Surrogate-model predictions

Formula & Method & Remark & Result \\
\hline
Nb3Te(111) deposited on ScSi(001) & estimated r²SCAN+rVV10 & - & work of separation (WoS) 3.1 J m⁻² \\
Pt3Ge2(101) deposited on ZnAs(100) & estimated r²SCAN+rVV10 & this method failed a lab check: work of separation & work of separation (WoS) 1.37 J m⁻² \\
VP(10-10) deposited on ErMg(110) & estimated r²SCAN+rVV10 & - & work of separation (WoS) 2.69 J m⁻² \\
trigonal GeO2(10-10) deposited on c-BN(110) & estimated r²SCAN+rVV10 & - & work of separation (WoS) 1.58 J m⁻² \\
R-3m Bi4Se3(0001) on R-3c TeO3(0001) & estimated r²SCAN+rVV10 & this method failed a lab check: work of separation & work of separation (WoS) 1.86 J m⁻² \\
NdPt2(100) deposited on TaNi2(112) & estimated r²SCAN+rVV10 & - & work of separation (WoS) 3.88 J m⁻² \\
Pt(110) deposited on NaLuS2(10-14) & estimated r²SCAN+rVV10 & this method failed a lab check: work of separation & work of separation (WoS) 2.14 J m⁻² \\
TiAl(101) bonded to MgB-terminated MgB2(10−14) & estimated r²SCAN+rVV10 & this method has passed no lab check, and failed one on pairs that react & interfacial cleavage energy 2.74 J m⁻² \\
DyH2(110) deposited on TaNi3(010) & estimated r²SCAN+rVV10 & - & work of separation (WoS) 2.96 J m⁻² \\
Zr5Ge3(10-10) deposited on NbAu2(11-20) & estimated r²SCAN+rVV10 & - & work of separation (WoS) 4.17 J m⁻² \\
BaMoO3(110) deposited on Pt3Si(10-1) & estimated r²SCAN+rVV10 & - & work of separation (WoS) 1.69 J m⁻² \\
Pd(001) bonded to Ti-terminated Ti2SnC(0001) & estimated r²SCAN+rVV10 & this method has passed no lab check, and failed one on pairs that react & interfacial cleavage energy 5.62 J m⁻² \\
Ni3Ge(110) deposited on AlF3(11-20) & estimated r²SCAN+rVV10 & this method failed a lab check: work of separation & work of separation (WoS) 0.67 J m⁻² \\
TiRe(100) deposited on Pm(0001) & estimated r²SCAN+rVV10 & - & work of separation (WoS) 3.69 J m⁻² \\
Pnma CaZrO3(001) on R-3m CaCN2(11-20) & estimated r²SCAN+rVV10 & - & work of separation (WoS) 1.35 J m⁻² \\
Al(100) deposited on CeO2(111) & estimated r²SCAN+rVV10 & this method failed a lab check: work of separation & work of separation (WoS) 1.59 J m⁻² \\